Surrogate-model predictions

With ML-estimated DFT-HSE06, we obtain for As incorporated on the Ga sublattice paired with As incorporated on the N sublattice in wurtzite gallium mononitride in P6_3mc a binding energy of the complex for neutral pair from neutral constituents (energy cost of separating the pair) of 0.79 eV.